Output of a DFT surrogate for materials that may not exist (not simulated directly).

Calculations on Np6P3Se2Ag (C2/m) with ML-r2SCAN+rVV10 yield a ħω_p of 1.6 eV.
Calculations on Ba₂SiTe₂Se₂ (P2₁/m) (evaluated at temperature T = 300 K) with ML-r2SCAN+rVV10 yield a phonon thermal conductivity of the isotopically pure crystal of 0.9 W m-1 K-1.
Calculations on a neutral Ge vacancy in Ag₂BiGeO₅ (P4/nmm) (Ge-rich regime) with ML-r2SCAN meta-GGA yield an E_f of 7.2 eV.
With ML-r2SCAN meta-GGA, we obtain for a neutral S vacancy in Hf4CS2 (C2/m) (S-rich) an E_f of 4.1 eV.
With ML-r2SCAN with HSE06's shift, we obtain for amorphous La-doped Al₂O₃ (8 cation % La) (remark: a learned potential made the glass; this method failed a lab check) an estimated optical gap E_opt from Tauc extrapolation of 6.3 eV.
With ML-r2SCAN meta-GGA, we obtain for Ti4Co3Mo4Pd (P4/mmm) a formation energy per atom of -0.2 eV atom⁻¹.
Calculations on Cr migration by the vacancy mechanism in Cr2SnO4 (Imma) (charge: 2, path: the easiest) with ML-HSE06 on a learned potential's paths yield an Em of 1.4 eV.
Calculations on TaAs₂ (100)/CaF₂ (111) with ML-r2SCAN+rVV10 with HSE06 band edges (remark: this method failed a lab check) yield a Schottky barrier to the conduction band of 3.4 eV.
Calculations on Ti₃Re₃Si₄ (P4/mbm) with ML-r2SCAN meta-GGA yield a formation energy per atom of -0.6 eV atom⁻¹.
With an ML model of a dielectric-dependent hybrid+SOC, we obtain for the CaSnO₃/NaNbₓSb₁₋ₓO₃ (x = 0.75) interface on a (001) SrSnO₃ substrate (remark: this method failed a lab check) a valence band offset (first layer relative to the second layer) of -0.6 eV.
Calculations on W2TeSe3 (P3m1) with ML-r2SCAN and r2SCAN+rVV10 yield an ε(0) of 13.
Calculations on CdIrS₃ (Pnma) with ML-r2SCAN meta-GGA yield a shear modulus G of 35 GPa.
Calculations on amorphous Te-S-Si (6 at.% S and 5 at.% Si, balance Te) with ML-r2SCAN with HSE06's shift (remark: a learned potential made the glass; this method failed a lab check) yield an estimated optical gap E_opt from Tauc extrapolation of 0.5 eV.
Calculations on CsSc₂AgTe₄ (P3m1) with ML-HSE06 hybrid DFT yield an estimated bandgap of 1.0 eV.
Calculations on the Al₀.₆₂₅Ga₀.₃₇₅As₀.₄₃₇₅P₀.₅₆₂₅/GaP interface on a (001) GaAs₀.₂₅P₀.₇₅ substrate with ML-HSE06+SOC (remark: this method failed a lab check) yield a conduction band offset (second layer relative to the first layer) of 0.2 eV.
Calculations on the (110) surface of Sr2CdWO6 (I4/m) with ML-r2SCAN meta-GGA yield a surface energy σ of 1.1 J/m2.
Calculations on Sr₁₂Ca₄GdLuO₁₈ (Cmcm) with ML-r2SCAN+rVV10 yield an incompressibility of 100 GPa.
With ML-r2SCAN with HSE06's shift, we obtain for amorphous Ge65Pb25Al10 oxide (remark: a learned potential made the glass; this method failed a lab check) an estimated optical gap E_opt from Tauc extrapolation of 4.2 eV.
Calculations on V₄Ga₁₄Pd₃Au₃ (I4₁/amd) with ML-r2SCAN meta-GGA yield a ħω_p of 2.5 eV.
Calculations on amorphous Se-Ge-As-Sb (22 at.% Ge, 14 at.% As and 7 at.% Sb, balance Se) with ML-r2SCAN+rVV10 (remark: a learned potential made the glass) yield a formation energy per atom (E_form) of -0.1 eV atom⁻¹.
With ML-HSE06 hybrid DFT, we obtain for H replacing Te in AgCuCdSiTe₄ (I-4) (remark: further charges may be stable) an E(+/0) - E_VBM of 0.4 eV.
Calculations on Cmcm YGe(111) on I-42d AgAlTe2(110), fit 2 with ML-r2SCAN+rVV10 with HSE06 band edges (remark: this method failed a lab check) yield a Schottky barrier to the conduction band of 0.9 eV.
Calculations on Tb₄C₂N(103) surface (C2/m) with ML-r2SCAN meta-GGA yield a WF of 2.8 eV.
Calculations on amorphous Pr2Si2O7 on 4H-SiC with ML-r2SCAN with hybrid band edges (remark: a learned potential made the glass; this method failed a lab check; 4f levels left out) yield a conduction band offset (insulator relative to the semiconductor) of 1.6 eV.